These calculated values have been blurred a little, so none is exact.

For a system consisting of a pair made of substitutional magnesium on the aluminum site and a missing aluminum atom (Mg_Al–V_Al) in theta-aluminium oxide (remark: Mg_Al–v_Al can rearrange into a lower defect), the approximate HSE06 metastable (−/0) thermodynamic transition level below the conduction band edge is 5.73 eV.
For reference, the approximate HSE06 with spin–orbit coupling segregation energy E_seg from the bulk for P for Si in plane 1 (site 3, with 2 Ti, 1 Ge and 2 Si as neighbours) at a contact of amorphous Ti0.62(Si,Ge)0.38 on Si0.5Ge0.5, sample 1 is -1.36 eV.
If you need the (2−/0) thermodynamic transition level above the valence band edge for Li on Zn's site next to a vacancy of Zn in InGaZnO4 (P2/m, an ordered alloy) (remark: the host may rearrange around Li_Zn–v_Zn(0)), approximate r²SCAN gives 0.76 eV.
The ΔE_m for 3D migration that approximate HSE06 assigns to interstitial vanadium diffusion in zinc-blende boron monoarsenide (net charge 0, unpaired electrons: 1) (remark: If the spin changes on the way, to 3 unpaired electrons, the barrier in r2SCAN could be as low as 2.75 eV; If the spin changes on the way, to 3 unpaired electrons, the barrier in HSE06 could be as low as 2.60 eV) is about 3.6 eV.
For the ΔE_m for 3D migration for interstitial boron (B_i) diffusion in bixbyite scandium(III) oxide (triply positive), the approximate r²SCAN value is 1.8 eV.
In the case of the crystalline W3VC4/a-ZrO2 interface (remark: a learned potential made the glass), the work per unit area to separate the interface without relaxation from approximate r²SCAN is about 1.5 J/m^2.
Result for selenium in rhodium at 900 K, approximate r²SCAN level, grain boundary segregation free energy: -0.7 eV.
The predicted highest transition-state energy among solute hops for Sn migration by the vacancy mechanism in InP (F-43m, zinc-blende, on In's site, paired with a vacancy of In, charge -2), using approximate HSE06, is about 2.4 eV.
In the approximate r2SCAN (Ansatz, unrelaxed) description of B for Ge in plane 4 (site 3, with 1 Ge and 3 Si as neighbours) at a contact of amorphous Ti0.50(Si,Ge)0.50 on Si0.5Ge0.5, sample 2, the electron Schottky barrier shift Δφ_Bn is about 0.8 eV.
System: a pair made of substitutional beryllium on the gallium site and substitutional manganese on the gallium site (Be_Ga–Mn_Ga) in wurtzite gallium mononitride (P6_3mc, #186); functional: approximate r²SCAN; E_bind (positive if bound) for Be_Ga⁻ + Mn_Ga⁰ -> (Be_Ga-Mn_Ga)⁻: about 0.16 eV.
For a pair made of substitutional lithium on the aluminum site and substitutional yttrium on the aluminum site (Li_Al–Y_Al) in wurtzite aluminium nitride (P6_3mc, #186), approximate HSE06 gives the (2−/−) thermodynamic transition level above the valence band edge as about 1.9 eV.
For V_Ir-mediated Ru_Ir diffusion in fcc iridium, the monovacancy formation energy expected from approximate r²SCAN is about 1.81 eV.
As for the Mo Σ17(530) boundary (C in interstitial void no. 2), the grain boundary segregation energy per defect with approximate r2SCAN (VASP, on a learned potential's structure, cutoff ev: 450, mesh ang: 32, semicore: True) comes out at -1.98 eV.
For nitrogen in nickel at 650 K, we find the approximate r²SCAN strongest segregation energy to be -1.1 eV.
The value we adopt for the approximate r²SCAN (2−/−) thermodynamic transition level above the valence band edge of a pair made of substitutional calcium on the aluminum site and substitutional hafnium on the aluminum site (Ca_Al–Hf_Al) in w-aluminium nitride (remark: at or just beyond a band edge in HSE06) is 5.6 eV.
The segregation energy E_seg from the AlAs interior for the Te-on-As substitutional defect at the interface of AlAs on (001)-oriented GaAs (impurity sheet density 1.56×10¹⁴ cm⁻²), according to approximate HSE06, is 0.03 eV.
The approximate r²SCAN number for the strongest segregation energy of antimony in titanium at 450 K is about -0.55 eV.
For a system consisting of As in place of P at the interface of In0.5Al0.5P on In0.5Ga0.5P(001) (0.78×10¹⁴ per cm²), the approximate r²SCAN segregation energy E_seg from the In0.5Ga0.5P interior is 0.01 eV.
